Estimated by a model fitted to DFT

ML-predicted r2SCAN+rVV10 run on rhodium (111)/Sr-terminated strontium zirconate (010) interface (remark: this method failed a lab check: a work of adhesion's change between two substrates) finished: interfacial work of separation = 1.22 J/m^2
ML-predicted r2SCAN+rVV10 run on NdGa2 (10-11)/nickel monoboride (110) interface finished: interfacial work of separation = 3.1 J/m^2
ML-predicted r2SCAN+rVV10 run on scandium monogermanide (001)/titanium dioxide (101) (I41/amd) interface (remark: this method failed a lab check: work of separation) finished: interfacial work of separation = 1.47 J/m^2
ML-predicted r2SCAN+rVV10 run on lithium (111)/cesium chloride (100) interface (remark: this method failed a lab check: work of separation) finished: interfacial work of separation = 0.41 J/m^2
ML-predicted r2SCAN+rVV10 run on Bi2OS2 (001)/BST50 (110) [perovskite (100)] interface finished: interfacial work of separation = 1.23 J/m^2
ML-predicted r2SCAN+rVV10 run on copper (100)/SrCaGe (101) interface (remark: this method failed a lab check: work of separation) finished: interfacial work of separation = 1.84 J/m^2
ML-predicted r2SCAN+rVV10 run on molybdenum disilicide (101)/Cu2CdGeTe4 (110) interface (remark: this method failed a lab check: work of separation) finished: interfacial work of separation = 1.39 J/m^2
ML-predicted r2SCAN+rVV10 run on VTc (110)/aluminum arsenide (110) interface (remark: this method failed a lab check: work of separation) finished: interfacial work of separation = 2.59 J/m^2
ML-predicted r2SCAN+rVV10 run on lead sulfide (111)/RbSmS2 (0001) interface finished: interfacial work of separation = 0.82 J/m^2
ML-predicted r2SCAN+rVV10 run on TiRu (110)/rhodium (110) interface finished: interfacial work of separation = 5.1 J/m^2
ML-predicted r2SCAN+rVV10 run on Pm-3m ZrRu(110) on Immm Nb3B4(101) finished: interfacial work of separation = 5.25 J/m^2
ML-predicted r2SCAN+rVV10 run on Pm-3m TmTl(100) on P63/mcm Y5Ge3(10-10) finished: interfacial work of separation = 2.42 J/m^2
ML-predicted r2SCAN+rVV10 run on NdCd (100)/NdHg (100) interface finished: interfacial work of separation = 3.19 J/m^2
ML-predicted r2SCAN+rVV10 run on AgMg(110) on PdCoO2(01−11) (delafossite structure) (remark: this method has passed no lab check, and failed one on pairs that react) finished: interfacial work of separation = 2.56 J/m^2
ML-predicted r2SCAN+rVV10 run on Immm Sr2PdO3(001) on P42/mnm MgF2(100) finished: interfacial work of separation = 0.38 J/m^2
ML-predicted r2SCAN+rVV10 run on Bi(0001) on TaN(001) (rock salt structure) (remark: this method has passed no lab check, and failed one on pairs that react) finished: interfacial work of separation = 1.01 J/m^2